Machine-learning estimates, not calculations

Task: estimate the ML-predicted r2SCAN+rVV10 result for P6422 TaSi2(10-10) on Fm-3m BaTe(100) (remark: this method failed a lab check: work of separation).
Answer: work of separation 1.23 J m⁻²

Q: What does ML-predicted r2SCAN+rVV10 give for orthorhombic YSi(111)/rhombohedral YOF(0001) (remark: this method failed a lab check: work of separation)?
A: The work of separation is 0.69 J m⁻².

Task: estimate the ML-predicted r2SCAN+rVV10 result for cubic YAg(110)/cubic Nb(111).
Answer: work of separation 2.7 J m⁻²

Q: What does ML-predicted r2SCAN+rVV10 give for C2/m TaTe2(20-1) on R-3 ScCl3(0001) (remark: this method failed a lab check: work of separation)?
A: The work of separation is 0.23 J m⁻².

Task: estimate the ML-predicted r2SCAN+rVV10 result for In(101) bonded to YB2(10−11) (remark: this method has passed no lab check, and failed one on pairs that react).
Answer: work of separation 1.87 J m⁻²

Q: What does ML-predicted r2SCAN+rVV10 give for cubic HfRu(100)/cubic Pd(111)?
A: The work of separation is 5.54 J m⁻².

Q: What does ML-predicted r2SCAN+rVV10 give for cubic Sc3InN(110)/trigonal Si3N4(10-10) (remark: this method failed a lab check: work of separation)?
A: The work of separation is 2.95 J m⁻².

Q: What does ML-predicted r2SCAN+rVV10 give for orthorhombic SnWO4(010)/rhombohedral Sr3V2O8(0001)?
A: The work of separation is 0.63 J m⁻².

Q: What does ML-predicted r2SCAN+rVV10 give for rhombohedral PdCoO2(01-15)/hexagonal CuI(0001)B (remark: this method failed a lab check: work of separation)?
A: The work of separation is 0.96 J m⁻².

Q: What does ML-predicted r2SCAN+rVV10 give for P63/mmc Mg(10-10) on P-3m1 SrMg2N2(0001) (remark: this method failed a lab check: work of separation)?
A: The work of separation is 0.94 J m⁻².

Q: What does ML-predicted r2SCAN+rVV10 give for cubic HfMo2(111)/hexagonal Pm(0001)?
A: The work of separation is 3.39 J m⁻².

Task: estimate the ML-predicted r2SCAN+rVV10 result for P42/mnm TaO2(101) on R-3m As(0001).
Answer: work of separation 0.69 J m⁻²